Surrogate-model predictions

crystal  functional  remark  W_sep [J/m2]
Zr(0001) deposited on YTaO4(010)  estimated r2SCAN+rVV10  this method failed a lab check: a work of adhesion's change between two substrates  1.7
Pnnm OsSb2(110) with a P4/nmm NaMgAs(001) overlayer  estimated r2SCAN+rVV10  -  0.65
I4/mcm Ir3Si(110) on Pa-3 SrN2O6(100)  estimated r2SCAN+rVV10  this method failed a lab check: work of separation  0.95
Pnma PbCl2(001) with a F-43m SiC(110) overlayer  estimated r2SCAN+rVV10  -  0.88
Cmcm Fe3Al2Si4(001) with an I4/mmm In(110) overlayer  estimated r2SCAN+rVV10  -  2.34
TiAl(101) deposited on ZnO(11−20)  estimated r2SCAN+rVV10  this method failed a lab check: a work of adhesion's change between two substrates  2.64
RuAl(110) on PtSi(210) (MnP structure)  estimated r2SCAN+rVV10  this method has passed no lab check, and failed one on pairs that react  3.11
Pm-3m Ti3AlC(110) with a Fm-3m Cu(111) overlayer  estimated r2SCAN+rVV10  -  3.92
Pmmn RuB2(001) with a Fm-3m TiN(100) overlayer  estimated r2SCAN+rVV10  -  3.29
Im-3m Ra(110) on P-4m2 InGaSb2(112) [zincblende (110)]  estimated r2SCAN+rVV10  this method failed a lab check: work of separation  1.22
P6_3/mmc AuSn(0001) with a P6_3/mmc C(0001) overlayer  estimated r2SCAN+rVV10  -  0.44
Hf(0001) deposited on LiTaO3(10−10)  estimated r2SCAN+rVV10  this method failed a lab check: a work of adhesion's change between two substrates  2.66